Machine-learning estimates, not calculations

Fm-3m VN(100) on I4/mmm CaO2(001) by surrogate r2SCAN+rVV10 (remark: this method failed a lab check: work of separation) -> work of separation 0.67 J/m²
tetragonal lutetium orthovanadate (110) deposited on orthorhombic AlGaN2(110) [wurtzite (10-10)] by surrogate r2SCAN+rVV10 -> work of separation 1.64 J/m²